Estimates, from a fitted model

So the ML-estimated linear coefficient of thermal expansion of Mg<sub>3</sub>Al<sub>2</sub>Si<sub>6</sub>O<sub>18</sub> is 3.2 10⁻⁶/K.
The ML-estimated thermal expansion coefficient of RbSiClO<sub>6</sub> is close to 25 10⁻⁶/K.
Keep in mind that the ML-estimated linear thermal expansion coefficient of Ca<sub>2</sub>Ba<sub>4</sub>Ge is 32 10⁻⁶/K.
"Na0.94Ti0.35Ni0.65O2","ML-estimated linear expansion coefficient","10.1 10⁻⁶/K"